The following values are all machine-learning estimates of the named functional's results, rather than calculations or measurements. Some random noise has been added.

Using ML-estimated DFT-HSE06, we find that the binding energy (positive if they attract) (between neutral defects) for Mn on Ge's site next to interstitial Zn in zinc-blende SiGe (F-43m, an ordered alloy) is 2.2 eV.
Turning to a defect pair of substitutional F on the O site and substitutional Pd on the Ti site (F_O–Pd_Ti) in anatase TiO2 (I4_1/amd), the ML-estimated DFT-HSE06 binding energy (positive if they attract) (between neutral defects) amounts to 3.73 eV.
Note that the ML-estimated DFT-r2SCAN work of separation (relaxed separated slabs minus the joined interface, per unit area, with the impurity on its preferred side) for Bi(0001) on V-terminated 211 MAX-structured V2AlC(0001) with an amount of F equivalent to 0.57 ML where the two meet (remark: not checked against measurements) is 1.2 J/m2.
Evaluating the pairing energy (neutral pair from neutral constituents, positive = bound) for the Nb$_\text{Si}$–Bi$_\text{Ge}$ center in zinc blende Si$_{0.5}$Ge$_{0.5}$ (ordered alloy phase) with ML-estimated DFT-HSE06 gives 1.9 eV.
Modelling Sc at an interstitial site at the buried interface of Cd (hcp)-covered Si(110) (remark: an idealized interface) with ML-estimated DFT-r2SCAN, one finds that the segregation energy (best interface site versus semiconductor bulk, negative values favour pile-up) is -1.7 eV.
We report the ML-estimated DFT-HSE06 complex binding energy (positive means attraction) for neutral defects for Mg on Si's site next to Mg on Si's site in diamond cubic Si (Fd-3m) as 1.9 eV.
ML-estimated DFT-HSE06 | gold at an interstitial site adjacent to a substitutional tin atom in silicon | binding energy (positive if they attract) (between neutral defects) | 0.2 eV
The ML-estimated DFT-r2SCAN film-substrate work of separation (including relaxation, with the impurity remaining on the surface where it is more stable) for the Sn(100)/rock salt-structured SrO(110) stack with 1/2 ML of Cr between the layers (remark: not checked against measurements) is 1.2 J/m2.
We report the ML-estimated DFT-HSE06 pair binding energy (neutral pair from neutral constituents, positive means attraction) for a Ni-for-Si substitution neighboring an interstitial Zn atom in zinc-blende Si0.5Ge0.5 (an ordered alloy) as 1.77 eV.
According to ML-estimated DFT-HSE06, the binding energy (positive if they attract) (between neutral defects) for Ta_i-Ga_B in h-boron nitride (No. 194) equals 1.3 eV.
Estimated incremental binding energy (separate cluster and interstitial minus the combined complex, all neutral) for the Zr interstitial bound to the P4V cluster in diamond-cubic Ge (Fd-3m) (ML-estimated DFT-HSE06): 3.10 eV.
ML-estimated DFT-r2SCAN film-substrate work of separation (including relaxation, with the impurity remaining on the surface where it is more stable) for Cu(111) bonded to tugarinovite-structured MoO2(-101) with F at an areal density of 4.9 nm^-2 in between (remark: not checked against measurements): 1.04 J/m2.
As for F on S's site next to O on S's site in 2H-WS2 (P63/mmc), the pairing energy (energy released on pairing) for neutral pair from neutral constituents with ML-estimated DFT-HSE06 comes out at 0.1 eV.
Property: bulk-to-interface segregation energy; system: the B_Si substitutional defect at the boundary between Si(100) and a film of ZrW2 (remark: an idealized interface); ML-estimated DFT-r2SCAN value: -1.0 eV.
Modelling Cu3Au(111) in contact with ZrO2(101) (tetragonal zirconia type) across an interface containing 4.4 Cl atoms per square nanometre (remark: not checked against measurements) with ML-estimated DFT-r2SCAN, one finds that the film-substrate work of separation (including relaxation, with the impurity remaining on the surface where it is more stable) is about 0.1 J/m2.
